amorphous Zr23Se71Te6 was studied in ML-r2SCAN+rVV10 (remark: a learned potential made the glass), where its density equals 4.9 g/cm³.

Within ML-r2SCAN+rVV10, amorphous Y0.76Al0.24O0.409N0.727 (remark: a learned potential made the glass) is found to have a density of 4.7 g/cm³.

Within ML-r2SCAN+rVV10, amorphous Si0.54B0.29Al0.17O0.96N0.54 (remark: a learned potential made the glass) is found to have a density of 2.5 g/cm³.

Within ML-DFT-r2SCAN, amorphous Fe69Si19P12 (remark: a learned potential made the glass) is found to have a density of 6.7 g/cm³.

amorphous 68BaO·32HfO2 was studied in ML-r2SCAN+rVV10 (remark: a learned potential made the glass), where its density equals 6.4 g/cm³.

amorphous 70B2O3·30Ta2O5 was studied in ML-r2SCAN+rVV10 (remark: a learned potential made the glass), where its density equals 4.2 g/cm³.

Within ML-DFT-r2SCAN, amorphous Co74Hf26 (remark: a learned potential made the glass) is found to have a density of 11.2 g/cm³.

Within ML-r2SCAN+rVV10, amorphous 58.5HfO2·35.1ZrO2·6.4La2O3 (remark: a learned potential made the glass) is found to have a density of 7.7 g/cm³.

amorphous 39.9Al2O3·60.1MgO was studied in ML-r2SCAN+rVV10 (remark: a learned potential made the glass), where its density equals 3.0 g/cm³.

Within ML-r2SCAN+rVV10, amorphous Ge12Sb44Te44 (remark: a learned potential made the glass) is found to have a density of 5.9 g/cm³.

Within ML-r2SCAN+rVV10, amorphous Hf0.46Ta0.34Al0.2O1.831N0.159 (remark: a learned potential made the glass) is found to have a density of 8.1 g/cm³.

amorphous 77.4Sc2O3·11.3Al2O3·11.3BaO was studied in ML-r2SCAN+rVV10 (remark: a learned potential made the glass), where its density equals 3.9 g/cm³.

amorphous 61.1Al2O3·24.1Y2O3·14.8GeO2 was studied in ML-r2SCAN+rVV10 (remark: a learned potential made the glass), where its density equals 3.9 g/cm³.

Within ML-r2SCAN+rVV10, amorphous La45Pb32Ge23 oxide (remark: a learned potential made the glass) is found to have a density of 6.6 g/cm³.

Within ML-r2SCAN+rVV10, amorphous In61Zn24Zr15 oxide (remark: a learned potential made the glass) is found to have a density of 6.4 g/cm³.

Within ML-r2SCAN+rVV10, amorphous Si0.65Ta0.28Y0.07O1.234N0.581 (remark: a learned potential made the glass) is found to have a density of 4.7 g/cm³.

amorphous As32Se48S20 was studied in ML-r2SCAN+rVV10 (remark: a learned potential made the glass), where its density equals 4.0 g/cm³.

amorphous Ge5S79Zr11Sb5 was studied in ML-r2SCAN+rVV10 (remark: a learned potential made the glass), where its density equals 2.9 g/cm³.

Within ML-DFT-r2SCAN, amorphous Fe72Al15B13 (remark: a learned potential made the glass) is found to have a density of 6.7 g/cm³.

Within ML-r2SCAN+rVV10, amorphous Hf78Ge6S16 (remark: a learned potential made the glass) is found to have a density of 12.7 g/cm³.

amorphous Ge8Si32As12Se48 was studied in ML-r2SCAN+rVV10 (remark: a learned potential made the glass), where its density equals 3.6 g/cm³.

amorphous 37.7Al2O3·55.1SiO2·7.2Y2O3 was studied in ML-r2SCAN+rVV10 (remark: a learned potential made the glass), where its density equals 3.0 g/cm³.

amorphous 29.6Y2O3·24.8Al2O3·40SiO2·5.6B2O3 was studied in ML-r2SCAN+rVV10 (remark: a learned potential made the glass), where its density equals 3.7 g/cm³.

amorphous Ge30Si30Te40 was studied in ML-r2SCAN+rVV10 (remark: a learned potential made the glass), where its density equals 4.7 g/cm³.